Machine-learning estimates for materials that may not exist:

K3P(10-10) grown on BaThO3(11-20) (R3m) by ML-r²SCAN+rVV10 (remark: this method failed a lab check) -> work of separation 0.68 J/m^2
Pnnm CrB4(100) on P4/mbm Mo3B2(100) by ML-r²SCAN+rVV10 (remark: this method failed a lab check) -> work of separation 6.05 J/m^2
Ga(001) grown on Mg4Ta2O9(0001) by ML-r²SCAN+rVV10 (remark: this method failed a lab check) -> work of separation 0.81 J/m^2
Bi2Te2S(0001) grown on Cu2WS4(001) by ML-r²SCAN+rVV10 (remark: this method failed a lab check) -> work of separation 0.24 J/m^2
ZrSi2(001) grown on GdScO3(100) by ML-r²SCAN+rVV10 (remark: this method failed a lab check) -> work of separation 1.51 J/m^2
InGaP2(100) [zincblende (110)] grown on Ni2B(101), coincidence cell 2 by ML-r²SCAN+rVV10 (remark: this method failed a lab check) -> work of separation 2.59 J/m^2
InGaAs2(112) [zincblende (110)] grown on Sc5Si3(10-10) by ML-r²SCAN+rVV10 (remark: this method failed a lab check) -> work of separation 2.19 J/m^2
BeTe(110) grown on Gd3NbO7(100) by ML-r²SCAN+rVV10 (remark: this method failed a lab check) -> work of separation 1.56 J/m^2
InSb(110) grown on LuN(100) by ML-r²SCAN+rVV10 (remark: this method failed a lab check) -> work of separation 0.50 J/m^2
InSe(0001) (P-6m2) grown on WO3(001) by ML-r²SCAN+rVV10 (remark: this method failed a lab check) -> work of separation 0.20 J/m^2
Fm-3m LaP(100) on Fd-3m Ge(110) by ML-r²SCAN+rVV10 (remark: this method failed a lab check) -> work of separation 1.04 J/m^2
RbCl(100) grown on Ba2ZnN2(110) by ML-r²SCAN+rVV10 (remark: this method failed a lab check) -> work of separation 0.37 J/m^2
Ti3InN(100) grown on YPtSb(100) by ML-r²SCAN+rVV10 (remark: this method failed a lab check) -> work of separation 2.33 J/m^2
BiOI(001) grown on BaNb2O6(021) by ML-r²SCAN+rVV10 (remark: this method failed a lab check) -> work of separation 0.24 J/m^2
P63/mmc PtSb(10-11) on P63/mmc MoSe2(0001) by ML-r²SCAN+rVV10 (remark: this method failed a lab check) -> work of separation 0.66 J/m^2
Fm-3m PbSe(110) on P3121 Te(10-10) by ML-r²SCAN+rVV10 (remark: this method failed a lab check) -> work of separation 0.41 J/m^2